These calculated values have been blurred a little, so none is exact.

At the approximate r2SCAN meta-GGA level, the 3D migration energy barrier E<sub>m</sub> for O migration by the interstitial mechanism in ZnTe (F-43m, zinc-blende, charge 0) is about 0.4 eV.
Based on approximate HSE06 hybrid DFT, the migration barrier in the (0 0 1) plane for vacancy-assisted diffusion of substitutional C on O sites in tetragonal SnO (q = 0) is estimated at 1.6 eV.
The 3D migration energy barrier E<sub>m</sub> obtained with approximate HSE06 hybrid DFT for Zr migration by the interstitial mechanism in GaP (F-43m, zinc-blende, charge +1, unpaired electrons: 3) (remark: If the spin changes on the way, to 1 unpaired electrons, the barrier in r2SCAN could be as low as 1.49 eV; If the spin changes on the way, to 1 unpaired electrons, the barrier in HSE06 could be as low as 1.59 eV) is about 2.6 eV.
Note that the approximate HSE06 hybrid DFT 3D migration energy barrier E<sub>m</sub> for vacancy-assisted diffusion of substitutional Y on B sites in zinc blende BAs (q = -3) (remark: In r2SCAN the search met a form with two or more host atoms on other elements' sites, 1.8 eV under the path's top) is about 3.06 eV.
The approximate HSE06 hybrid DFT prediction for the barrier to migration in the [0 1 0] direction of migration of the Mg interstitial in θ-Al<sub>2</sub>O<sub>3</sub> (q = +2) is 0.9 eV.
Next is Fe migration by the interstitial mechanism in Y3Al5O12 (Ia-3d, garnet, charge +3, unpaired electrons: 5), where approximate HSE06 hybrid DFT puts the 3D migration energy barrier E<sub>m</sub> at about 1.0 eV.
